Approximate values from a learned model for known or invented materials (not simulated directly)

Ba6Zn2Ga [Cm] by ML-DFT-r2SCAN -> estimated energy band gap 0.00 eV